Neural-network predictions for known or invented materials (not first-principles results)

With ML-r²SCAN+rVV10, we obtain for BeInGa2BS7 in P21/m an electron effective mass for density of states calculations of 0.8 m_0.
With ML-r²SCAN+rVV10, we obtain for KBaNpMo2S9 in Fmm2 an electron effective mass for density of states calculations of 7 m_0.
With ML-r2SCAN meta-GGA, we obtain for potassium thioarsenite in Amm2 an electron effective mass for density of states calculations of 4 m_0.
Calculations on Sr3Ga2O6 in P21 with ML-r²SCAN+rVV10 yield an electron effective mass for density of states calculations of 0.4 m_0.
With ML-r²SCAN+rVV10, we obtain for CsRbSbNCl12 in I4/m an electron effective mass for density of states calculations of 2.3 m_0.
Calculations on ordered Mg0.5Hg0.5GeP2 in I-4 with ML-r²SCAN+rVV10 yield an electron effective mass for density of states calculations of 0.18 m_0.
Calculations on Ge8H12CdN6O4S2 in P21/c with ML-r²SCAN+rVV10 yield an electron effective mass for density of states calculations of 1.2 m_0.
With ML-r²SCAN+rVV10, we obtain for C6H6Te5 in C2 an electron effective mass for density of states calculations of 3 m_0.